Neural-network predictions for materials that may not exist.

Cu2InLaTe4 (space group I-4), Nb on Cu's site; an ML model of the study of a defect (r2SCAN+rVV10, against HSE06's band edges) (remark: further charges may be stable); formation energy of the defect with the Fermi level at mid-gap, under growth conditions that favour it 2.90 eV
Mg3ZnO4 (space group Pm-3m), interstitial H, in the growth that favours it most; ML-r2SCAN with HSE06 band edges (remark: further charges may be stable); defect formation energy E^f for a mid-gap Fermi level 2.20 eV